Rough figures, taken from calculations and perturbed at random

* zinc-blende ZnSe, interstitial H (H_i) diffusion, -1 charge state: approximate DFT-r2SCAN three-dimensional migration energy 1.16 eV
* polar orthorhombic HfO2, interstitial Al (Al_i) diffusion, +3 charge state: approximate DFT-r2SCAN (remark: 1 of the search's elastic bands or relaxations gave no result, which could hide a lower path) energy barrier for migration along [0 0 1] 1.65 eV